Compound & Space group & Theory & Average elastic wave velocity v$_{m}$ [km s⁻¹] \\
\hline
Cu$_{3}$Pd$_{13}$O$_{24}$ & Pm-3m, No. 221 & ML-DFT (r2SCAN) & 3.19 \\